Surrogate-model predictions

Formula, Method, Remark, Work of separation [J m-2]
CuTe(001) (Pmmn) grown on NbC(100) (Fm-3m), ML-estimated r2SCAN+rVV10, -, 0.79
Bi(0001) on a Ni2B(101) (CuAl2 type) substrate, ML-estimated r2SCAN+rVV10, "this method has passed no lab check, and failed one on pairs that react", 1.89
HgIn(01-12) (R-3m) grown on Al(110) (Fm-3m), ML-estimated r2SCAN+rVV10, -, 1.2
Nb2B3(010) (Cmcm) grown on PtS(110) (P4_2/mmc), ML-estimated r2SCAN+rVV10, this method failed a lab check: work of separation, 3.85
ThRh3(111) (Pm-3m) grown on Cu(111) (Fm-3m), ML-estimated r2SCAN+rVV10, -, 3.34
I4/mmm TiGa3(112) on Pnnm PtGe2(010), ML-estimated r2SCAN+rVV10, -, 2.13
TiRu(100) (Pm-3m) grown on LaZn5(11-21) (P6/mmm), ML-estimated r2SCAN+rVV10, -, 3.82
Cu2O(111) (Pn-3m) grown on ZnRh2O4(111) (Fd-3m), ML-estimated r2SCAN+rVV10, -, 1.68
I4/mcm Hf2Si(001) on Fd-3m TiW(110) [bcc (110)], ML-estimated r2SCAN+rVV10, -, 4.08
AuSn4(010) (Ccce) grown on PtGe2(101) (Pnnm), ML-estimated r2SCAN+rVV10, -, 1.49
Fm-3m PbS(100) on P41212 SiO2(100), ML-estimated r2SCAN+rVV10, -, 1.74
VFeSb(110) (F-43m) grown on InN(11-20) (P6_3mc), ML-estimated r2SCAN+rVV10, -, 2.27
Pm-3n Nb3Te(111) on R-3 YI3(0001), ML-estimated r2SCAN+rVV10, this method failed a lab check: work of separation, 0.78
Fd-3m LaNi2(111) on I4/mmm Ca4As2O(103), ML-estimated r2SCAN+rVV10, this method failed a lab check: work of separation, 1.62
Ba2ZnAs2(010) (Ibam) grown on Li3Sb(110) (Fm-3m), ML-estimated r2SCAN+rVV10, -, 0.6
I4/mcm Nb5Si3(100) on Cmcm ZrSi2(010), ML-estimated r2SCAN+rVV10, -, 4.37
Sr3Sn2O7(100) (Cmcm) grown on ZnAl2Se4(100) (I-4), ML-estimated r2SCAN+rVV10, -, 0.34
TaB2(0001) (P6/mmm) grown on ZrO2(111) (Fm-3m), ML-estimated r2SCAN+rVV10, this method failed a lab check: work of separation, 2.01
Ag2O(100) (Pn-3m) grown on GaN(10-10) (P6_3mc), ML-estimated r2SCAN+rVV10, -, 1.91
LaZn5(0001) (P6/mmm) grown on Cu2GeTe3(121) (Imm2), ML-estimated r2SCAN+rVV10, -, 1.64
Ca(001) on LaInO3(010) (orthorhombic perovskite structure), ML-estimated r2SCAN+rVV10, this method failed a lab check: a work of adhesion's change between two substrates, 3.39
P42/n Zr3Ge(100) on Fd-3m LaRu2(100), ML-estimated r2SCAN+rVV10, -, 3.76
Cmc21 Rb2Se3(110) on P21/m PbTi3O7(001), ML-estimated r2SCAN+rVV10, -, 0.72
LaMg3(100) (Fm-3m) grown on Pd4Se(001) (P-42_1c), ML-estimated r2SCAN+rVV10, -, 4.05
TiAl(101) on RuB2(210) (ruthenium diboride structure), ML-estimated r2SCAN+rVV10, "this method has passed no lab check, and failed one on pairs that react", 3.95
RhSi(111) (P2_13) grown on NdGa2(0001) (P6/mmm), ML-estimated r2SCAN+rVV10, -, 3.36
Cr(110) on a MgTiO3(0001) (ilmenite type) substrate, ML-estimated r2SCAN+rVV10, this method failed a lab check: a work of adhesion's change between two substrates, 1.01
Pm-3n V3Ge(111) on Fd-3m Ge(111), ML-estimated r2SCAN+rVV10, this method failed a lab check: work of separation, 3.54
KCl(100) (Fm-3m) grown on AlO2H(100) (Pnma), ML-estimated r2SCAN+rVV10, -, 0.41
LaPb3(100) (Pm-3m) grown on Ca(111) (Fm-3m), ML-estimated r2SCAN+rVV10, -, 1.62
MoP2(010) (Cmc2_1) grown on NbN(100) (Fm-3m), ML-estimated r2SCAN+rVV10, -, 1.76
I4/mmm TaNi2(001) on Pbcn W2C(111), ML-estimated r2SCAN+rVV10, -, 4.88